# Properties predicted by machine learning (not first-principles results)

compound & space group & functional & spectral width of the hyperbolic regime [eV] \\
\hline
Ta2Cr14Si7Ni2B14Ru36 & Cmcm & ML-DFT-r2SCAN & 0.000 \\
ZnPd2Au4 & I4/mmm & ML-DFT-r2SCAN & 0.000 \\
Ca$_{4}$La$_{3}$ & R$\bar{3}$m & ML-DFT-r2SCAN & 0.000 \\
CaMg$_{5}$Pd$_{2}$ & Immm & ML-DFT-r2SCAN & 0.000 \\